- InCd₂RbTe₄ [I4̄2m, no. 121]: ML-r2SCAN meta-GGA G 11.2 GPa
- ordered Li₅Zr₀.₅Ti₀.₅GaSnO₇ [P1̄, no. 2]: ML-r2SCAN meta-GGA formation energy -2.31 eV per atom
- Cu₄NiZr₃ [P4/mmm, no. 123], (203) surface plane: ML-RPBE CO adsorption energy (RPBE) -2.25 eV
- GdB2 on F-terminated diamond(111): ML-r2SCAN with HSE06 band edges (remark: this method failed a lab check; 4f levels left out) φ_Bn 0.72 eV